The (21-31) surface plane of Y3TbO6 (R-3) was studied in an ML model of the study of adsorption in HSE06 (starting from r²SCAN's structures), where its E_ad of F using HSE06 equals -0.69 eV.
Within ML-r²SCAN+rVV10 with HSE06 band edges, Rh(110) on a ZnAl2O4(110) substrate (remark: this method failed a lab check) is found to have an n-type barrier height of 2.84 eV.
Within ML-r²SCAN, a-HfO2 with a FeSi3 metal gate, with 2 interfacial O atoms per nm² (remark: a learned potential made the glass; this method failed a lab check) is found to have a WF_eff of 3.98 eV.
Within ML-r²SCAN with HSE06 band edges, the Ta3B4–InGaP2(110) interface (remark: this method failed a lab check) is found to have an n-type barrier height of 0.75 eV.
Within ML-r²SCAN, Ta2MoHg (P4/mmm) is found to have a resistivity ρ at 300 K of 24.6 μΩ-cm.
Within ML-r²SCAN, the tantalum–hafnium anti-site defect pair in HfTa2N2 (R-3m) (charge: 0) is found to have a site-exchange energy for two neighboring atoms of 0.24 eV.
NaScO2 (R-3m) was studied in ML-r²SCAN, where its hole effective mass m_h* equals 1.89 m0.
YMgZnIn (F-43m) was studied in ML-r²SCAN, where its plasma energy equals 4.32 eV.
LaZn5(10-10)/PtGe2(010), coincidence cell 2 was studied in ML-r²SCAN+rVV10 (remark: this method failed a lab check), where its work of interfacial separation equals 2.53 J/m².
Within ML-r²SCAN+rVV10, Zn6Ga2Hg3Te12 (I4_1/amd) is found to have a mean κ_lat at room temperature with no phonon–isotope scattering (r2SCAN phonon BTE) of 1.17 W/mK.
P-3m1 MgI2(01-11) on P21/c Ba3P14(10-1) was studied in ML-r²SCAN+rVV10 with HSE06 band edges, where its hole barrier from MgI2 into Ba3P14 equals -0.75 eV.
Si12H6N4 (C2/c) was studied in ML-r²SCAN+rVV10, where its electron effective mass m* equals 0.80 m0.
Within ML-r²SCAN, Mg3ZnTe4 (I-4m2) is found to have a modulus of elasticity in shear of 15.5 GPa.
Within ML-r²SCAN, YIn4N5 (R3m) is found to have a plasma energy of 0.87 eV.
Within ML-r²SCAN, the (10-13) surface of Co8Mo2Pt3Rh12 (P3m1) is found to have a surface formation energy of 2.26 J/m².
Within ML-r²SCAN, Zr2In2Sb7As (P2_1/m) is found to have a modulus of elasticity in shear of 34.5 GPa.
Y4Ga2O9 (Pbcn) was studied in ML-r²SCAN, where its ε_elec from r2SCAN equals 3.69.
Within ML-r²SCAN+rVV10, monolayer GeSe on Cr(110) is found to have an unrelaxed W_sep of 4.43 J/m².
Within ML-r²SCAN+rVV10 with HSE06 band edges, F(Te) in Mg4Te3S (Pmn2_1) (remark: further charges may be stable) is found to have an acceptor level (−/0) above E_v of 2.57 eV.
VPt2Zn (P4/mmm) was studied in ML-r²SCAN, where its plasma energy equals 4.19 eV.
single-layer MoSi2N4 on a Fe(100) electrode was studied in ML-r²SCAN+rVV10 with HSE06 band edges (remark: this method failed a lab check), where its n-type barrier height equals -0.09 eV.
Al0.1875Ga0.8125P0.875Sb0.125/Si0.21875Ge0.71875Sn0.0625 on Ge(110) was studied in ML-HSE06 + SOC (remark: this method failed a lab check), where its electron barrier from Al0.1875Ga0.8125P0.875Sb0.125 into Si0.21875Ge0.71875Sn0.0625 equals -0.20 eV.
Within ML-r²SCAN, the nitrogen–oxygen anti-site defect pair in Na3NSeO3 (R3c) (charge: 0) is found to have a site-exchange energy for two neighboring atoms of 2.41 eV.
Within ML-DD-RSH-CAM with spin-orbit coupling, K3TaPo3Se (P21/m) is found to have an estimated band gap E_g of 2.08 eV.